compound; symmetry; system; method; remark; result
KTlCd2Te4; I-42m; -; ML-DD-r2SCANH with spin-orbit coupling; -; estimated bandgap 1.1 eV
ScPdAl; P-62m; -; ML-hybrid DFT (HSE06); -; estimated bandgap 0.0 eV
tetragonal Pm5MnSe4; I4/m, No. 87; -; ML-DFT (r2SCAN); -; bulk resistivity at room temperature 76 μΩ-cm
tetragonal AgGaO2; I-42d, No. 122; -; ML-HSE06, on the structure from r2SCAN; -; electronic contribution to the relative permittivity at the HSE06 level 4.1
Ti2C; P-3m1; -; ML-DFT (r2SCAN); -; average linear thermal expansion coefficient at 300 K 6 ppm/K
amorphous Ga11Ge30Te59 (at.%); -; -; ML-r2SCAN+rVV10; a learned potential made the glass; tensile modulus 26 GPa
RbZnAuS2; R3m; temperature: 300; ML-r2SCAN+rVV10; -; mean κ_lat at 300 K with no phonon–isotope scattering (r2SCAN phonon BTE) 1.2 W/(m K)
CaF2(111) with a ZnTe(110) overlayer; -; -; ML-r2SCAN+rVV10 with HSE06 band edges; -; valence band offset of the film with respect to the substrate 5.0 eV
CuSiAsTe; R3m; Cu vacancy; ML-r2SCAN with HSE06 band edges; further charges may be stable; trap level E_t − E_v (0/−1) 0.0 eV
junction between In0.1875Al0.8125N and In0.25Ga0.75N (substrate: In0.1875Al0.8125N(10−10)); -; -; ML-HSE06 + spin-orbit coupling; this method failed a lab check; conduction band offset of the second layer with respect to the first layer -0.9 eV
orthorhombic HoLuAl; Pnma, No. 62; -; ML-DFT (r2SCAN); -; plasma frequency ω_p 2.5 eV
amorphous Al27In26S19Se28; -; -; ML-DFT (r2SCAN); a learned potential made the glass; static dielectric constant 15